crystal & space group & system & functional & remark & result \\
\hline
amorphous 93.6SiO$_{2}$-6.4Sc$_{2}$O$_{3}$ (mol%) & - & - & ML-r2SCAN+rVV10 & a learned potential made the glass & mass density ρ$_{m}$ 2.35 g/cc \\
GaVO$_{4}$(001) & P$\bar{1}$, No. 2 & - & ML-r2SCAN+rVV10 & - & VBM depth below vacuum 7.90 eV \\
amorphous 51.1SiO$_{2}$-35.2MgO-13.6Al$_{2}$O$_{3}$ (mol%) & - & - & an ML model of a learned potential & - & ρ$_{mass}$ 2.58 g/cc \\
Ru7Si8 & Pm-3m & - & ML-DFT (r2SCAN) & - & predicted electronic band gap 0.00 eV \\
ZrNiIrGa & F$\bar{4}$3m, No. 216 & - & ML-DFT (r2SCAN) & - & ΔH$_{f}$ -0.67 eV atom⁻¹ \\
amorphous 50TiO$_{2}$-26TeO$_{2}$-24ZnO (mol%) & - & - & ML-r2SCAN+rVV10 & a learned potential made the glass & modulus of elasticity in tension 82 GPa \\
Pna21 ZnGeN2(010) on P42/mnm MgF2(100) & - & - & ML-r2SCAN+rVV10 with HSE06 band edges & - & valence band discontinuity ΔE$_{v}$ (positive if higher in ZnGeN$_{2}$) 4.14 eV \\
SmMn$_{2}$ScSi$_{2}$O$_{10}$ & C2, No. 5 & - & ML-hybrid DFT (HSE06) & 4f levels left out & predicted electronic band gap 3.20 eV \\
junction between In$_{x}$Al$_{1-x}$P (x = 0.25) and MgS on InP(001) & - & - & ML-HSE06 + SOC & this method failed a lab check & conduction band discontinuity ΔE$_{c}$ (positive if higher in MgS) 0.63 eV \\
ordered Ga$_{2}$Si$_{0.5}$Ge$_{0.5}$O$_{5}$ & P$\bar{1}$, No. 2 & substitutional Ca impurity at the Ga site & an ML model of the study of a defect (r2SCAN, against HSE06's band edges, with one trapped carrier's self-interaction removed) & further charges may be stable & formation energy of the defect with the Fermi level at mid-gap, under growth conditions that favour it 2.07 eV \\
monolayer HfS2 on Pt3Sn(111) & - & - & ML-r2SCAN+rVV10 & - & unrelaxed interfacial cleavage energy 0.82 J m⁻² \\
MnPdTeO6 & P-31c & (0001) surface & ML-DFT (r2SCAN) & - & VBM depth below vacuum 6.48 eV \\
a-Te$_{29}$In$_{19}$Se$_{52}$ & - & - & ML-r2SCAN+rVV10 & a learned potential made the glass & modulus of elasticity in tension 23.6 GPa \\
La$_{2}$Ir$_{3}$Pd$_{3}$(111) & Pmmm, No. 47 & - & ML-DFT (r2SCAN) & - & WF 3.43 eV \\
junction between GaAs$_{1-x}$Sb$_{x}$ (x = 0.125) and In$_{x}$Ga$_{1-x}$As (x = 0.5625) on In$_{0.4375}$Al$_{0.5625}$P(001) & - & - & ML-HSE06 + SOC & this method failed a lab check & valence band discontinuity ΔE$_{v}$ (positive if higher in GaAs$_{0.875}$Sb$_{0.125}$) -0.01 eV \\
amorphous 96.4HfO$_{2}$-3.6Bi$_{2}$O$_{3}$ (mol%) & - & - & ML-r2SCAN+rVV10 & a learned potential made the glass & mass density ρ$_{m}$ 9.51 g/cc \\